# Learned estimates of DFT results for known or invented materials (not simulated directly)

Formula & Theory & Remark & Result \\
\hline
I-42d CuGaSe2(110) on F-43m GaP(110) & ML-r2SCAN+rVV10 with HSE06 band edges & - & valence-band offset (CuGaSe$_{2}$ minus GaP) 0.17 eV \\
cubic Dy$_{2}$O$_{3}$ (110)/rhombohedral RbLaO$_{2}$ (10$\bar{1}$1) junction, lattice match 2 & ML-r2SCAN+rVV10 with HSE06 band edges & 4f levels left out & valence-band offset (Dy$_{2}$O$_{3}$ minus RbLaO$_{2}$) -0.24 eV \\